Values estimated by a neural network (not first-principles results).

* amorphous Y0.9Ge0.1O1.55/GaN heterojunction: ML-r2SCAN with hybrid band edges (remark: a learned potential made the glass; this method failed a lab check) electron barrier height 1.42 eV
* amorphous B0.7Ga0.3O1.5/GaN heterojunction: ML-r2SCAN with hybrid band edges (remark: a learned potential made the glass; this method failed a lab check) electron barrier height 2.97 eV
* amorphous Si0.6Tb0.4N1.2/GaSb heterojunction: ML-r2SCAN with hybrid band edges (remark: a learned potential made the glass; this method failed a lab check; 4f levels left out) electron barrier height 1.71 eV
* amorphous Si0.9Ga0.1O1.42N0.35/4H-SiC heterojunction: ML-r2SCAN with hybrid band edges (remark: a learned potential made the glass; this method failed a lab check) electron barrier height 2.21 eV
* amorphous Ba0.5Lu0.5O1.71N0.19/ML MoSe2 heterojunction: ML-r2SCAN with hybrid band edges (remark: a learned potential made the glass; this method failed a lab check) electron barrier height 2.80 eV
* amorphous Be0.7Ta0.3O1.15/GaN heterojunction: ML-r2SCAN with hybrid band edges (remark: a learned potential made the glass; this method failed a lab check) electron barrier height 1.83 eV
* amorphous Sm0.5Si0.5O1.07N0.46/ML WSe2 heterojunction: ML-r2SCAN with hybrid band edges (remark: a learned potential made the glass; this method failed a lab check; 4f levels left out) electron barrier height 2.09 eV
* amorphous P2Sn2O9/GaN heterojunction: ML-r2SCAN with hybrid band edges (remark: a learned potential made the glass; this method failed a lab check) electron barrier height 0.75 eV
* amorphous Ga0.7B0.3S1.5/4H-SiC heterojunction: ML-r2SCAN with hybrid band edges (remark: a learned potential made the glass; this method failed a lab check) electron barrier height 0.98 eV
* amorphous Ta0.9Zr0.1O1.49N0.64 on GaN: ML-r2SCAN with hybrid band edges (remark: a learned potential made the glass; this method failed a lab check) electron barrier height 0.57 eV
* amorphous In2O3/ML WS2 heterojunction: ML-r2SCAN with hybrid band edges (remark: a learned potential made the glass; this method failed a lab check) electron barrier height -1.35 eV
* amorphous Hf0.8Ca0.2O1.8/ML WSe2 heterojunction: ML-r2SCAN with hybrid band edges (remark: a learned potential made the glass; this method failed a lab check) electron barrier height 2.10 eV
* amorphous Si0.8Sc0.2O1.38N0.35 on GaN: ML-r2SCAN with hybrid band edges (remark: a learned potential made the glass; this method failed a lab check) electron barrier height 3.21 eV
* amorphous Nb0.7Zr0.3O2.35/InAlAs2 heterojunction: ML-r2SCAN with hybrid band edges (remark: a learned potential made the glass; this method failed a lab check) electron barrier height 0.52 eV
* amorphous Zr0.7Hf0.3O2/Si heterojunction: ML-r2SCAN with hybrid band edges (remark: a learned potential made the glass; this method failed a lab check) electron barrier height 1.17 eV
* amorphous Zr0.9In0.1O1.95 on GaSb: ML-r2SCAN with hybrid band edges (remark: a learned potential made the glass; this method failed a lab check) electron barrier height 1.60 eV